{"formula": "orthorhombic Ga2Sc2SrSi2S7O4", "sg": "#66", "xc": "ML-r²SCAN", "Debye temperature (Θ_D) [K]": 398}